# Machine-learning estimates for real and hypothetical materials

[ML-r2SCAN] (101̄4) Chevrel-phase Mo₆YSe₈ surface: electron work function = 5.09 eV
[ML-r2SCAN] (010) orthorhombic W₃Zr₂Si₅ surface in Ibam, No. 72: electron work function = 4.23 eV